According to ML-r2SCAN+rVV10, rhombohedral Sc8Te4SbSe3 in R-3m has an imaginary part of the interband dielectric function at 0.75 eV of 20.
According to ML-r2SCANh, orthorhombic CrTeO4 in Cmmm has a maximum magnetic moment on an individual atom of 2.5 μB.
According to ML-r2SCAN+rVV10, tetragonal Fe7Cd7La14CaN11 in I4/mmm has a dielectric loss factor ε″ at 633 nm wavelength of 13.
According to ML-r²SCAN, cubic Zr12Th11C18 in I-43m has an absorption cross section per particle volume (C_abs/V) for a small sphere immersed in water, 700 to 1350 nm of 6.6 μm²/μm³.
According to ML-r2SCAN+rVV10 shifted to the HSE06 gap, triclinic Li2SnGeSeS3 in P1 has a photon energy hν at the 1 per micron onset of direct absorption of 2.6 eV.
According to ML-r²SCAN, rhombohedral Au8RhSc3U2 in R-3m has an atomic volume of 20 Å³ per atom.
According to ML-r²SCAN, tetragonal HgK3H5 in I4/mcm has an ab-plane effective electron mass of 1.2 m₀.
According to ML-r²SCAN, monoclinic Bi2YLi3Se6 in C2/m (temperature: 300 K) has a thermal-conductivity-weighted median phonon group velocity of 1.8 km/s.
At the ML-r²SCAN level, cubic Tc4TiGa in F-43m shows a net magnetization of 0.00 μB/atom.
According to ML-r²SCAN, Mg2Cu in Fddd has an inverse volume compressibility of 61 GPa.
At the ML-r2SCAN+rVV10 level, the Ag(001)/rock salt-structured VN(001) interface shows a film–substrate separation of 2.4 Å.
At the ML-r2SCAN+rVV10 level, monoclinic ZrMn3S5 in Cm shows a valence band DOS mass of 2.0 m₀.
According to ML-r2SCAN shifted to the HSE06 gap+SOC, monoclinic FeSrNiSbO6 in Pm has a photovoltaic efficiency limit of a 0.5 μm film from direct optical transitions of 3 %.
At the ML-HSE level, orthorhombic RbFeHSO4F2 in C2221 shows a refractive index n of 1.53.
According to ML-r2SCAN+rVV10 with HSE06 band edges, F-43m ScPtSb(100) with a P4/nmm SrTiN2(001) overlayer has a conduction-band edge of SrTiN2 above that of ScPtSb of -0.2 eV.
According to ML-HSE, LaAl3(BO3)4 in R32 has an estimated band gap with SOC of 7.0 eV.